Surrogate-model predictions

formula; symmetry; case; theory; remark; result
wurtzite ZnO; P63mc; Sc on Zn's site next to a vacancy of O; ML-HSE; shallow levels aren't counted; charge-state transition level (+/3+) referenced to the VBM 1.19 eV
alpha-SnO; P4/nmm; Mg on Sn's site next to Nb on Sn's site; ML-predicted HSE; shallow levels aren't counted; charge-state transition level (-/+) referenced to the VBM 0.2 eV
4H-carborundum; P6_3mc, hexagonal; Te–Li complex (Te_Si–Li_i); surrogate HSE; shallow levels aren't counted; charge-state transition level (+/3+) referenced to the VBM 1.51 eV
wurtzite GaN; P63mc; Nb on Ga's site next to P on N's site; ML-predicted HSE; shallow levels aren't counted; charge-state transition level (0/+) referenced to the VBM 2.59 eV
alpha-aluminum(III) oxide; -; Ta–F complex (Ta_Al–F_i); ML-estimated HSE; shallow levels aren't counted; charge-state transition level (0/+) referenced to the VBM 5.1 eV
h-boron nitride; -; Mo–Si complex (Mo_B–Si_B); ML-estimated HSE; shallow levels aren't counted; charge-state transition level (2-/-) referenced to the VBM 5.34 eV
ferroelectric orthorhombic hafnium(IV) oxide; -; Lu–P complex (Lu_Hf–P_O); ML-HSE; shallow levels aren't counted; charge-state transition level (2-/0) referenced to the VBM 2.89 eV
rhombohedral perovskite lanthanum aluminium oxide; -; P–Zn complex (P_Al–Zn_Al); ML-estimated HSE; shallow levels aren't counted; charge-state transition level (+/2+) referenced to the VBM 0.42 eV